Surrogate-model predictions

corundum (Al2O3), As-for-Al substitution paired with a Mg-for-Al substitution
functional: surrogate hybrid DFT (HSE06)
remark: shallow levels aren't counted
(+/-) defect level above the top of the valence band: 4.3 eV

SiC (P63mc), As migration by the vacancy mechanism, 4H, on C's site, paired with a vacancy of C, charge +1
functional: estimated hybrid DFT (HSE06)
migration barrier: 5.42 eV

diamond-cubic Ge (Fd-3m), In on Ge's site next to interstitial Mn
functional: ML-hybrid DFT (HSE06)
pairing energy (In_Ge^{-} + Mn_i^{+} → (In_Ge-Mn_i)^{0}, energy cost of separating the pair): 0.55 eV

hafnon (HfSiO4), Mo-for-Hf substitution paired with a vanadium interstitial
functional: ML-predicted hybrid DFT (HSE06)
pairing energy (Mo_Hf^{3-} + vanadium_i^{-} → (Mo_Hf-vanadium_i)^{4-}, energy cost of separating the pair): 1.2 eV

zinc-blende InP, Fe interstitial paired with a Mn interstitial
functional: surrogate hybrid DFT (HSE06)
pairing energy (Fe_i^{+} + Mn_i^{2+} → (Fe_i-Mn_i)^{3+}, energy cost of separating the pair): -0.25 eV

Si2N2O (Cmc21), Sr on Si's site next to Y on Si's site
functional: ML-estimated hybrid DFT (HSE06)
remark: shallow levels aren't counted
(+/0) defect level above the top of the valence band: 0.81 eV

monoclinic HfO2 (P21/c), Ba on Hf's site next to interstitial O
functional: ML-hybrid DFT (HSE06)
remark: shallow levels aren't counted
(2-/4-) defect level below the bottom of the conduction band: 2.74 eV

zinc-blende GaP (F-43m, #216), Si-for-Ga substitution paired with a F interstitial
functional: estimated hybrid DFT (HSE06)
pairing energy (Si_Ga^{+} + F_i^{+} → (Si_Ga-F_i)^{2+}, energy cost of separating the pair): -0.19 eV

beta-Ga2O3 (C2/m, #12), Co interstitial paired with a Ga self-interstitial
functional: ML-hybrid DFT (HSE06)
remark: shallow levels aren't counted
(5+/4+) defect level above the top of the valence band: 1.87 eV

garnet Y3Al5O12, diffusion of the Br_O-V_O complex, 1+ charge state
functional: ML-predicted hybrid DFT (HSE06)
migration barrier: 3.55 eV

wurtzite GaN (P63mc), Sn on Ga's site next to interstitial N
functional: surrogate hybrid DFT (HSE06)
remark: shallow levels aren't counted
(+/0) defect level above the top of the valence band: 1.79 eV

BN (F-43m), Co migration by the interstitial mechanism, zinc-blende, charge 0
functional: surrogate DFT (r2SCAN)
migration barrier: 0.98 eV

alpha-quartz GeO2 (P3121), Mn on Ge's site next to interstitial H
functional: ML-predicted hybrid DFT (HSE06)
pairing energy (Mn_Ge^{-} + H_i^{+} → (Mn_Ge-H_i)^{0}, energy cost of separating the pair): 1.59 eV

HfZrO4 (Pc, #7), Li-for-Zr substitution paired with a Fe interstitial, an ordered alloy
functional: estimated hybrid DFT (HSE06)
pairing energy (Li_Zr^{3-} + Fe_i^{3+} → (Li_Zr-Fe_i)^{0}, energy cost of separating the pair): 3.15 eV

BeO (P63mc), Y migration by the interstitial mechanism, wurtzite, charge +3
functional: surrogate hybrid DFT (HSE06)
migration barrier: 2.02 eV

zinc-blende ZnTe, Pd hopping between interstitial positions, 2+ charge state
functional: estimated hybrid DFT (HSE06)
migration barrier: 0.64 eV

C (Fd-3m), Be on C's site next to Ti on C's site
functional: ML-estimated hybrid DFT (HSE06)
pairing energy (Be_C^{2-} + Ti_C^{0} → (Be_C-Ti_C)^{2-}, energy cost of separating the pair): -0.58 eV

zinc-blende AlAs, B hopping between interstitial positions, neutral charge state
functional: ML-predicted DFT (r2SCAN)
migration barrier: 0.8 eV

wurtzite AlN (P63mc), Na on Al's site next to interstitial vanadium (V, which isn't a vacancy)
functional: surrogate hybrid DFT (HSE06)
remark: shallow levels aren't counted
(-/2-) defect level above the top of the valence band: 5.37 eV

rock-salt MgO, diffusion of the Mn_Mg-V_Mg complex, 2- charge state
functional: ML-estimated DFT (r2SCAN)
migration barrier: 1.99 eV

monoclinic ZrO2 (P21/c), Be on Zr's site next to Y on Zr's site
functional: ML-hybrid DFT (HSE06)
pairing energy (Fermi level at the conduction band minimum, energy cost of separating the pair): -0.05 eV

rhombohedral LaAlO3, N-for-O substitution paired with a Si-for-Al substitution
functional: ML-estimated hybrid DFT (HSE06)
pairing energy (N_O^{-} + Si_Al^{+} → (N_O-Si_Al)^{0}, energy cost of separating the pair): 0.48 eV

fcc Pt, diffusion of the Br_Pt-V_Pt complex
functional: ML-predicted DFT (r2SCAN)
migration barrier: 1.06 eV

fluorite-type NiSi2, diffusion of the Pd_Si-V_Si complex
functional: surrogate DFT (r2SCAN)
migration barrier: 1.71 eV